These calculated values have been blurred a little, so none is exact

Formula & Symmetry & Case & Theory & Remark & Result \\
\hline
HfO2 & Pca21 & single O vacancy next to an empty O lattice site & approximate HSE06 & - & energy of the +1/0 transition above the valence band top 4.24 eV \\
α-Al2O3 & - & C on O's site next to Cl on O's site & approximate HSE06 & C_O–Cl_O(+4) may not be converged; the host may rearrange around C_O–Cl_O(+3); the host may rearrange around C_O–Cl_O(+4) & position of the +4/+3 level above the VBM 1.79 eV \\